Estimated by a model fitted to DFT

α-Al2O3, W-on-Al substitution and Mn on the Al sublattice side by side by surrogate HSE06 → charge-conserving binding energy for Mn_Al(-1) + W_Al(0) → Mn_Al–W_Al(-1) 0.52 eV